# A fitted model's guesses for possibly hypothetical materials

Calculations on amorphous Y0.6Ga0.4O1.09N0.27 on 4H-SiC with ML-r2SCAN with hybrid band edges (remark: a learned potential made the glass; this method failed a lab check) yield a CBO (Y₀.₆Ga₀.₄O₁.₀₉N₀.₂₇ minus 4H-SiC) of -0.27 eV.

Calculations on YPt₂ (space group I4/mmm) with ML-r²SCAN yield a resistivity ρ at 300 K of 9.6 μΩ cm.

Calculations on Ca₃P₄ (space group Fdd2) with ML-r2SCAN+rVV10 yield an isotopically pure average lattice thermal conductivity at 300 K (r2SCAN, BTE) of 3.6 W/(m·K).

Calculations on Y₄O₄NI (01-12) (space group P-3m1) with ML-r²SCAN yield a surface energy of 0.74 J m⁻².